Rough figures, taken from calculations and perturbed at random

Compound & Space group & System & Method & Remark & Result \\
\hline
alpha-Al2O3 & #167 & yttrium-oxygen pair (Y(Al)–O(i)) & approximate HSE06 & - & association energy (positive = bound) for Y(Al)^0 + O(i)^+ → (Y(Al)-O(i))^+ 0.69 eV \\
zinc-blende SiC & - & phosphorus-vacancy pair (PSi–VC) & approximate HSE06 & - & association energy (positive = bound) for Fermi energy at mid-gap -0.25 eV \\
ordered Hf0.5Zr0.5O2 & #7 & aluminum-magnesium pair (AlZr–MgHf), alloy in an ordered configuration & approximate HSE06 & Al_Zr–Mg_Hf can rearrange into a lower defect & association energy (positive = bound) for Fermi energy at the conduction band edge 0.25 eV \\
alpha-quartz SiO2 & - & carbon-hydrogen pair (C(Si)–H(i)) & approximate HSE06 & - & association energy (positive = bound) for Fermi energy at mid-gap 1.29 eV \\